* SrCrF6(1 1 -1) slab (C2/m), from the bulk band edges: ML-r2SCAN+U ionization potential (IP) 8.55 eV
* KAs2CuS4(0 0 1) slab (Cmc2_1), from the bulk band edges: ML-r2SCAN ionization potential (IP) 4.60 eV
* Nd2Se3(1 0 1) slab (Pnma), from the bulk band edges: ML-HSE06 (remark: 4f levels left out) ionization potential (IP) 5.55 eV
* Ra3Nb4O13(0 1 0) slab (C2/c), from the bulk band edges: ML-HSE06 ionization potential (IP) 6.86 eV
* Sm3MnAlS7(10-10) slab (P6_3), from the bulk band edges: ML-r2SCAN (remark: 4f levels left out) ionization potential (IP) 5.14 eV
* CsH2PO4 (P21), (10-1) surface, from the bulk band edges: ML-r2SCAN ionization potential (IP) 6.83 eV
* MgSeO3(0 0 1) slab (P-1), from the bulk band edges: ML-r2SCAN ionization potential (IP) 6.69 eV
* Mg5O4Br2 (Ibam), (100) surface, from the bulk band edges: ML-r2SCAN ionization potential (IP) 6.15 eV
* Ba3ZrO5(10-10) slab (P6_3/mmc), from the bulk band edges: ML-r2SCAN ionization potential (IP) 3.10 eV
* La3InO6(0 1 0) slab (Cmc2_1), from the bulk band edges: ML-HSE06 ionization potential (IP) 6.76 eV
* CoAs2(1 0 0) slab (P2_1/c), from the bulk band edges: ML-r2SCAN ionization potential (IP) 5.07 eV
* Ca2SiO4(1 0 0) slab (Pnma), from the bulk band edges: ML-HSE06 ionization potential (IP) 5.38 eV
* Sr4NiO5(1 1 0) slab (Pmc2_1), from the bulk band edges: ML-HSE06 ionization potential (IP) 4.09 eV
* PdGeSeS2(2 0 -1) slab (C2/m), from the bulk band edges: ML-HSE06 ionization potential (IP) 6.32 eV
* Zr2Ge3Se3S6(0 0 1) slab (I4_1/amd), from the bulk band edges: ML-r2SCAN+rVV10 ionization potential (IP) 5.82 eV
* Hg5ZnS6(1 1 0) slab (C2/m), from the bulk band edges: ML-r2SCAN ionization potential (IP) 5.71 eV
* Ac3Ga3Co4O15(1 0 0) slab (I-42d), from the bulk band edges: ML-HSE06 ionization potential (IP) 6.44 eV
* CsF (Fm-3m), (110) surface, from the bulk band edges: ML-r2SCAN ionization potential (IP) 5.80 eV
* Cs3Rb6CoCu2O6(1 1 -2) slab (Cm), from the bulk band edges: ML-HSE06 ionization potential (IP) 2.36 eV
* Tl5S2Cl(0 0 1) slab (I4/mcm), from the bulk band edges: ML-r2SCAN+rVV10 ionization potential (IP) 4.18 eV
* SrTi4O9(0 0 1) slab (C2), from the bulk band edges: ML-HSE06 ionization potential (IP) 6.81 eV
* KC6O3NH2Br2(1 0 -2) slab (P-1), from the bulk band edges: ML-r2SCAN+rVV10 ionization potential (IP) 5.44 eV
* C10H16(1 0 2) slab (P-42_1c), from the bulk band edges: ML-r2SCAN ionization potential (IP) 6.07 eV
* TbBiSe3 (Pnma), (210) surface, from the bulk band edges: ML-HSE06 (remark: 4f levels left out) ionization potential (IP) 5.76 eV